AgTa₂Se₄ (No. 26) was studied in ML-DFT-r2SCAN, where its Drude plasma energy ħΩ_p equals 2.1 eV. Within ML-DFT-HSE06, CaMg₂SbAs(112̄0) (No. 156) (from the bulk band edges) is found to have a VBM depth below vacuum of 4.3 eV. The (101) surface of Sc4SbAs2Se (P2/m) was studied in ML-DFT-r2SCAN, where its Ead of H using r²SCAN equals 0.3 eV. monolayer WSSe (Se side down)/NbN(100) was studied in ML-r2SCAN+rVV10 with HSE06 band edges (remark: this method failed a lab check), where its Ec − EF at the interface equals 0.3 eV. BiAgSe2 (P212121) was studied in ML-r2SCANh, where its low-frequency dielectric constant equals 33. Y₂Ir₂Se(114) (No. 139) was studied in ML-r2SCAN+rVV10, where its vacuum work function equals 3.7 eV. the SnO₂(110)–CoAl(110) interface was studied in ML-r2SCAN+rVV10 (remark: this method failed a lab check), where its ideal work of separation (W_sep) equals 2.0 J m⁻². C12H6Nb2O4 (P21/c) was studied in ML-r2SCAN+rVV10, where its effective hole mass equals 5 m₀. Within ML-r2SCAN+rVV10, Rb₁₀Se₄S (No. 87) is found to have a CBM effective mass of 0.3 m₀. Within an ML model of a calculation of effective masses (r2SCAN on HSE06's structure, without spin-orbit coupling), AcScB2S4O2 (P1) is found to have a direction-averaged hole mass of 1.0 m₀. Within ML-DFT-r2SCAN, Ti₄AuFeInSb(100) (No. 25) is found to have an E_surf of 1.4 J m⁻². Rb₃SrI₅ (No. 140) was studied in ML-HSEsol, where its estimated bandgap energy equals 4.5 eV.